YZr2RhPt2Zn3 [Amm2, No. 38] by ML-r²SCAN => E_form -0.85 eV/atom
Y3TiCu4Pd12Pt5 [Pmmm], (010) surface by ML-r²SCAN => surface energy σ 1.64 J m-2